Estimates, from a fitted model

# ML-estimated C_13 [GPa]; ML-estimated Debye temperature θ_D [K]; ML-estimated formation enthalpy [eV/atom]; ML-estimated hardness [GPa]; ML-estimated shear modulus [GPa]
H₂O₂Sr: 10.4, 337, -2.0, 2.54, 19.6
ScTl3SCl4: 15.2, 150, -1.4, 0.72, 11.2
GaN₀.₉₈O₀.₀₂: 103, 626, -0.75, 16.3, 116
In₀.₇Sc₀.₃N: 109, 435, -0.66, 9.0, 65
HfTl₀.₁₈Se₁.₉₇S₀.₀₃: 16.4, 179, -1.4, 2.34, 21.9
CaCo₁₂: 98, 419, -0.02, 3.87, 69
Ni₂Ti: 116, 440, -0.37, 7.0, 82
Mn₀.₈₈Mo₀.₁₂O₂: 122, 582, -1.9, 9.6, 78
germanium monoxide: 10.7, 380, -1.4, 3.52, 32.5
rubidium strontium fluoride: 20.1, 295, -3.7, 0.87, 21.8
Tc₀.₂Zr₀.₈Br₃.₂₃: 6.0, 134, -1.5, 1.08, 7.3
TiGa₁.₇₇₃Sn₀.₁₉₇: 64, 386, -0.43, 4.65, 65
BrFNi: 15.6, 240, -1.4, 1.98, 19.6
In₀.₈₆Sc₀.₁₄N: 107, 400, -0.36, 8.5, 57
CoTa₁.₃Sb₀.₇O₆: 141, 474, -2.3, 9.3, 86
NbAu₁.₅Pd₀.₅: 126, 263, -0.22, 3.55, 68